Estimates for ideal, clean interfaces

crystal	theory	remark	work of separation [J/m²]
Y(0001) on Al-ended AlB2(0001) (aluminium diboride structure)	ML-r2SCAN+rVV10	this method has passed no lab check, and failed one on pairs that react	2.8
Mg-terminated MgB$_{2}$(0001) (aluminium diboride type) with a Zn(0001) overlayer	ML-r2SCAN+rVV10	this method has passed no lab check, and failed one on pairs that react	1.8
hexagonal VP(10$\bar{1}$0) grown on cubic SrTl(100)	ML-r2SCAN+rVV10	-	1.7
hexagonal TaSi$_{2}$(10$\bar{1}$0) grown on cubic YP(100)	ML-r2SCAN+rVV10	-	2
Pm-3m NbO(100) on I-4 Cu2ZnGeTe4(001)	ML-r2SCAN+rVV10	this method failed a lab check: work of separation	2.5
cubic ScB$_{12}$(100) grown on fcc Al(111)	ML-r2SCAN+rVV10	-	2.7
fcc Al(110) grown on tetragonal Pb$_{2}$ZrTiO$_{6}$(110) [perovskite (100)]	ML-r2SCAN+rVV10	this method failed a lab check: work of separation	1.5
Imma BaPbO3(001) on Pm-3m BaZrO3(110)	ML-r2SCAN+rVV10	-	2.9
cubic CsBr(100) grown on monoclinic Cu$_{2}$SiS$_{3}$(010)	ML-r2SCAN+rVV10	-	0.3
rock-salt LiF(100) grown on cubic YNiBi(100)	ML-r2SCAN+rVV10	-	0.5
P42/nmc HgI2(001) on P63/mmc Na3Sb(0001)	ML-r2SCAN+rVV10	-	0.6
TiAl-terminated Ti$_{3}$AlN(001) (antiperovskite type) with a Tl(0001) overlayer	ML-r2SCAN+rVV10	this method has passed no lab check, and failed one on pairs that react	1.6